Estimated by a model fitted to DFT

## Im-3m Li(110) on Pm-3m TmAu(111)
ML-estimated r²SCAN+rVV10 results
work of separation: 1.7 J/m²

## Fm-3m Ca(110)/P42/mnm SnO2(110) junction
ML-estimated r²SCAN+rVV10 results
remark: this method failed a lab check: work of separation
work of separation: 2.4 J/m²

## C2/m Ni3Sn4(001)/Imma Zn2SnO4(001) [spinel (100)] junction
ML-estimated r²SCAN+rVV10 results
remark: this method failed a lab check: work of separation
work of separation: 1.4 J/m²

## Fm-3m ScN(100)/Fd-3m Si(100) junction
ML-estimated r²SCAN+rVV10 results
work of separation: 1.2 J/m²

## P63/mmc Zr3Al3C5(0001)/R-3m Bi2GeTe4(0001) junction
ML-estimated r²SCAN+rVV10 results
remark: this method failed a lab check: work of separation
work of separation: 1.3 J/m²

## P-3m1 SiTe2(0001) on P42/nmc Nb4O5(100)
ML-estimated r²SCAN+rVV10 results
work of separation: 2.4 J/m²

## Pm-3m LaZn(110)/F-43m GaN(110) junction
ML-estimated r²SCAN+rVV10 results
remark: this method failed a lab check: work of separation
work of separation: 2.2 J/m²

## P63/mmc AlTi4N3(0001)/Pna21 MgSiN2(010) junction
ML-estimated r²SCAN+rVV10 results
remark: this method failed a lab check: work of separation
work of separation: 3 J/m²

## Pm-3m ZrRh3(111)/P63/mmc CrSb(0001) junction
ML-estimated r²SCAN+rVV10 results
work of separation: 3.2 J/m²

## R-3m Bi(0001)/Im-3m K(100) junction
ML-estimated r²SCAN+rVV10 results
work of separation: 0.6 J/m²

## P63/mcm Zr5Si3(10-11) on Fm-3m SnTe(111)
ML-estimated r²SCAN+rVV10 results
remark: this method failed a lab check: work of separation
work of separation: 2.2 J/m²

## Pm-3m BaMoO3(100)/Pm-3m FeNi3(100) junction
ML-estimated r²SCAN+rVV10 results
work of separation: 3 J/m²

## Pm-3m YMg(111)/R-3m PdCoO2(0001) junction
ML-estimated r²SCAN+rVV10 results
work of separation: 5.1 J/m²

## Fm-3m Ag(110)/Pbam PbZrO3(001) junction
ML-estimated r²SCAN+rVV10 results
remark: this method failed a lab check: work of separation
work of separation: 0.9 J/m²

## Pm-3m NdCd(110) on Imm2 Cu2SnTe3(010)
ML-estimated r²SCAN+rVV10 results
work of separation: 1.4 J/m²

## P63/mmc MnTe(10-12)/P4/mmm K2PdCl4(111) junction
ML-estimated r²SCAN+rVV10 results
work of separation: 0.5 J/m²

## Pm-3m CuAu3(111)/Fd-3m ScNi2(100) junction
ML-estimated r²SCAN+rVV10 results
work of separation: 3.4 J/m²

## Na(110) bonded to corundum-structured In2O3(01−12)
ML-estimated r²SCAN+rVV10 results
remark: this method failed a lab check: a work of adhesion's change between two substrates
work of separation: 1.3 J/m²

## C2/m TiO(20-1)/Pm-3m LiTl(100) junction
ML-estimated r²SCAN+rVV10 results
work of separation: 1.3 J/m²

## Fd-3m ScNi2(110)/Pm-3m ThTe(100) junction
ML-estimated r²SCAN+rVV10 results
work of separation: 3.9 J/m²

## Pna21 ZnSiN2(010) on P4/mmm Ca3BN3(110)
ML-estimated r²SCAN+rVV10 results
work of separation: 1.9 J/m²

## Co(0001) bonded to Si-terminated W5Si3(110)
ML-estimated r²SCAN+rVV10 results
remark: this method has passed no lab check, and failed one on pairs that react
work of separation: 4.2 J/m²

## Pnma BiF3(010)/P63mc BeO(10-10) junction
ML-estimated r²SCAN+rVV10 results
work of separation: 0.8 J/m²

## I-42d ZnSiAs2(101)/P42/mnm GeO2(110) junction
ML-estimated r²SCAN+rVV10 results
work of separation: 0.6 J/m²

## I41/amd Mo2N(100)/P63/mmc Ti(10-11) junction
ML-estimated r²SCAN+rVV10 results
work of separation: 4.6 J/m²

## Pm-3m TiRu(110)/I4/mmm Ba2ZrO4(001) junction
ML-estimated r²SCAN+rVV10 results
remark: this method failed a lab check: work of separation
work of separation: 1.4 J/m²

## Fm-3m Au(110)/Pnma YScO3(100) junction
ML-estimated r²SCAN+rVV10 results
remark: this method failed a lab check: work of separation
work of separation: 1 J/m²

## P6222 NbSi2(10-10) on I4/mmm ZrAl3(001)
ML-estimated r²SCAN+rVV10 results
work of separation: 2.9 J/m²

## Fm-3m Ca(111)/I41/amd Sn(101) junction
ML-estimated r²SCAN+rVV10 results
work of separation: 1.8 J/m²

## Pm-3m Po(100)/P-3m1 PtSe2(0001) junction
ML-estimated r²SCAN+rVV10 results
work of separation: 0.5 J/m²

## Pm-3m YZn(100) on Fd-3m C(100)
ML-estimated r²SCAN+rVV10 results
remark: this method failed a lab check: work of separation
work of separation: 5 J/m²

## Cmcm YGe(001)/C2/c Cu6Sn5(001) junction
ML-estimated r²SCAN+rVV10 results
work of separation: 2 J/m²